ML estimates

MgCo2O4 in P4122, at 300 K
functional: ML-r²SCAN
monoisotopic lattice thermal conductivity: 35 W/mK